Machine-learning estimates, not calculations

surrogate r2SCAN+rVV10 predicts that Ti-terminated Ti<sub>5</sub>Si<sub>3</sub>(10−11) (Mn5Si3 structure) covered by Tl(0001) (remark: this method has passed no lab check, and failed one on pairs that react) has a work of separation of 1.8 J m-2. surrogate r2SCAN+rVV10 predicts that rock-salt NdTe(100) covered by δ-Ni<sub>2</sub>Si(100) has a work of separation of 2.12 J m-2. surrogate r2SCAN+rVV10 gives hexagonal MnSb(10-10) covered by monoclinic Nb<sub>2</sub>Se(100) a work of separation of 1.42 J m-2. surrogate r2SCAN+rVV10 predicts that P3121 IrGe4(0001) on I-42d ZnGeP2(101) (remark: this method failed a lab check: work of separation) has a work of separation of 1.63 J m-2. surrogate r2SCAN+rVV10 predicts that tetragonal BaTiO<sub>3</sub>(100) covered by trigonal BaMg<sub>2</sub>Sb<sub>2</sub>(0001) has a work of separation of 1.37 J m-2. surrogate r2SCAN+rVV10 gives Ce(001) on OsB2(210) (ruthenium diboride structure) (remark: this method has passed no lab check, and failed one on pairs that react) a work of separation of 3.8 J m-2. surrogate r2SCAN+rVV10 gives rhombohedral Y<sub>2</sub>C(0001) covered by C15 ScNi<sub>2</sub>(111) a work of separation of 3.24 J m-2. surrogate r2SCAN+rVV10 gives SiC(110) [F-43m] covered by chalcopyrite CuInTe<sub>2</sub>(110) a work of separation of 1.44 J m-2. surrogate r2SCAN+rVV10 gives monoclinic ZrS<sub>3</sub>(001) covered by orthorhombic BaPd(010) (remark: this method failed a lab check: work of separation) a work of separation of 1.21 J m-2. surrogate r2SCAN+rVV10 gives hexagonal TiB<sub>2</sub>(0001) covered by CsCl-type TmTl(110) a work of separation of 3.53 J m-2. surrogate r2SCAN+rVV10 gives hexagonal ZrB<sub>2</sub>(0001) covered by cubic Co<sub>2</sub>MnSi(110) a work of separation of 4.62 J m-2. surrogate r2SCAN+rVV10 predicts that cubic Ir(110) covered by Pu2C3-type Y<sub>2</sub>C<sub>3</sub>(110) has a work of separation of 3.78 J m-2. surrogate r2SCAN+rVV10 gives tetragonal ZrO<sub>2</sub>(100) covered by SiO<sub>2</sub>(100) [P4<sub>1</sub>2<sub>1</sub>2] a work of separation of 2.75 J m-2. surrogate r2SCAN+rVV10 gives Mg-terminated KMgF<sub>3</sub>(001) (cubic perovskite structure) covered by Pd(001) (remark: this method failed a lab check: a work of adhesion's change between two substrates) a work of separation of 0.61 J m-2. surrogate r2SCAN+rVV10 gives bcc Na(110) covered by orthorhombic Y<sub>3</sub>Ge<sub>5</sub>(001) a work of separation of 1.02 J m-2. surrogate r2SCAN+rVV10 gives orthorhombic LaRh(111) covered by WC-type MoP(10-11) a work of separation of 2.72 J m-2.